Learned estimates of DFT results for materials that may not exist (not first-principles results)

When Al2 Au1 Cu3 Ge2 S8 (I-4m2) is calculated with ML-DFT (r2SCAN), the bulk over shear modulus is 2.64.